Compound & Symmetry & Theory & Plasma frequency [eV] \\
\hline
Ag7Ba8Fe16GaN8 & I-4m2, tetragonal & ML-DFT (r2SCAN) & 1.6 \\
NiSn2Sr & R-3m, rhombohedral & ML-DFT (r2SCAN) & 4.3 \\
Ac2CTe & R-3m, rhombohedral & ML-DFT (r2SCAN) & 0.5 \\
Al11CrY & C2/m, monoclinic & ML-DFT (r2SCAN) & 4.1 \\
WRh6In5 & Cmmm & ML-DFT (r2SCAN) & 3.3 \\
Ga2Hf6Rh & P-1, triclinic & ML-DFT (r2SCAN) & 2.8 \\
Pt4GaSi3 & Pm & ML-DFT (r2SCAN) & 4.4 \\
La3Zr2ZnIn12 & P21/c & ML-DFT (r2SCAN) & 2.9 \\